orthorhombic In$_7$Ge$_{21}$C$_3$N$_{25}$ (#31) / ML-r²SCAN / high-frequency dielectric constant: 7.00
triclinic Ga$_3$Al$_8$SbP$_{12}$ (#1) / ML-r²SCAN / clamped-ion permittivity ε$_∞$ computed with the r2SCAN functional: 9.1
hexagonal SrYN$_3$ (#187) / ML-r²SCAN / high-frequency dielectric constant: 7.36
YInS2 (P63/mmc) / ML-HSE / high-frequency dielectric constant: 7.25